35.6Al$_2$O$_3$-48.5SiO$_2$-15.9Sc$_2$O$_3$ glass (mol%); ML-r²SCAN (remark: a learned potential made the glass); estimated bandgap energy with band tails included: 4.3 eV
Mg3AuGa3 (C2/m), (111) surface; ML-r²SCAN; vacuum work function: 3.8 eV
69In$_2$O$_3$-23ZnO-8Ga$_2$O$_3$ glass (mol%); ML-r2SCAN+rVV10 (remark: a learned potential made the glass); modulus of elasticity in tension: 108 GPa
Ga$_2$K$_5$ (R$\bar{3}$m, No. 166); ML-r2SCAN+rVV10; estimated energy gap: 0.0 eV
CaLi$_4$P$_2$ (R$\bar{3}$m, No. 166); ML-r²SCAN; shear modulus: 42 GPa
In0.9375Ga0.0625As/In0.625Al0.375As on InAs(001); ML-HSE06 + spin-orbit coupling (remark: this method failed a lab check); barrier height for electrons going from In$_{0.9375}$Ga$_{0.0625}$As to In$_{0.625}$Al$_{0.375}$As: 0.5 eV
Si$_{13}$Ga$_{23}$Te$_{64}$ glass; ML-r2SCAN+D3 (remark: a learned potential made the glass); energy of formation: -0.1 eV per atom
ZrAl$_2$MnS$_6$ (R3, No. 146), evaluated at temperature T = 300 K; ML-r²SCAN; lattice contribution to thermal conductivity in the isotopically pure limit: 3.1 W m⁻¹ K⁻¹
ErRb$_3$I$_6$ (C2, No. 5); ML-HSE06 (remark: 4f levels left out); estimated energy gap: 4.6 eV
Ba3BiAs (Pnma), Ag on Ba's site; ML-r2SCAN with HSE06 band edges (remark: further charges may be stable); E(0/-1) - E$_{VBM}$: 0.2 eV
Zn$_2$Pr (Imma, No. 74); ML-PBEsol + spin-orbit coupling; electrical resistivity at 300 K: 74 micro-ohm cm
C$_{11}$H$_9$N$_3$ (P$\bar{1}$, No. 2); ML-r2SCAN+rVV10; formation enthalpy: 0.1 eV per atom
Zn$_2$HgTe$_3$ (Cc, No. 9), Ni$_{\mathrm{i}}$; an ML model of the study of a defect (r2SCAN+rVV10, against HSE06's band edges) (remark: further charges may be stable); defect formation energy E$_f$ (E$_F$ at midgap, most favorable chemical potentials): 1.7 eV
InKCl$_6$ (Cm, No. 8); ML-r2SCAN+U+rVV10; m$_e$*: 3 m_e
Fm-3m Al(110) on P-421m BaS3(100), fit 2; ML-r2SCAN+rVV10 with HSE06 band edges (remark: this method failed a lab check); electron injection barrier: 1.2 eV
SrSi in contact with diamond(110); ML-r²SCAN; specific interface energy γ$_i$: 3.9 J/m^2